# Learned estimates of DFT results for materials that may not exist

[ML-hybrid DFT (HSE06)] Na2NbO2(PO4) (space group C2/m), (201) surface, from the bulk band edges: ionization energy = 7.91 eV
[ML-hybrid DFT (HSE06)] NbN2F5 (space group Imm2), (110) surface, from the bulk band edges: ionization energy = 10.87 eV
[ML-hybrid DFT (HSE06)] orthorhombic BBaO4Y (101) (space group Pnma), from the bulk band edges: ionization energy = 6.00 eV
[ML-r²SCAN+rVV10] monoclinic Ba4Ga2O7 (102) (space group P21/c), from the bulk band edges: ionization energy = 4.37 eV
[ML-hybrid DFT (HSE06)] orthorhombic BaSiO3 (barium metasilicate) (space group P212121), (100) facet, from the bulk band edges: ionization energy = 7.10 eV
[ML-DFT (r2SCAN)] Fe2S3 (space group I41/amd), (112) surface, from the bulk band edges: ionization energy = 5.91 eV
[ML-DFT (r2SCAN)] triclinic HLiO9S2Sr2 (01-1) (space group P1), from the bulk band edges: ionization energy = 7.15 eV
[ML-DFT (r2SCAN)] Zn4P6N12Te (space group I-43m), (100) surface, from the bulk band edges: ionization energy = 6.62 eV
[ML-hybrid DFT (HSE06)] orthorhombic LaOCl (lanthanum oxide chloride) (space group Pmmn), (001) facet, from the bulk band edges: ionization energy = 8.34 eV
[ML-r²SCAN+rVV10] Sr3Ga2As4 (space group C2/c), (101) surface, from the bulk band edges: ionization energy = 3.62 eV
[ML-DFT (r2SCAN)] orthorhombic KNH2 (potassamide) (space group Fddd), (110) facet, from the bulk band edges: ionization energy = 3.29 eV
[ML-hybrid DFT (HSE06)] monoclinic B2CdS6Sr2 (001) (space group C2/m), from the bulk band edges: ionization energy = 6.09 eV